Estimated by a model fitted to DFT

## SiC (P63mc), Ti migration by the vacancy mechanism, 4H, on Si's site, paired with a vacancy of Si, charge +1
surrogate r2SCAN results
migration barrier: 5.68 eV